Surrogate-model predictions

According to ML-r2SCAN+rVV10, an α-V3S(100)/fluorite-type NiSi2(111) junction has an interface separation energy of 3.03 J m⁻².